Estimated by a model fitted to DFT

- cubic Li(100) grown on tetragonal Ta$_3$B$_2$(111): surrogate r2SCAN+rVV10 work per unit area to separate the interface into two free surfaces 2.42 J/m2
- cubic Mo(111) grown on orthorhombic HfSi(001): surrogate r2SCAN+rVV10 work per unit area to separate the interface into two free surfaces 3.58 J/m2
- Imma BaPbO3(100) on Pnma LaYO3(001): surrogate r2SCAN+rVV10 work per unit area to separate the interface into two free surfaces 2.59 J/m2
- Cu3Au(111) on NaTaO3(010) (orthorhombic perovskite structure): surrogate r2SCAN+rVV10 (remark: this method failed a lab check: a work of adhesion's change between two substrates) reversible work per unit area to separate the interface into two free surfaces 0.61 J/m2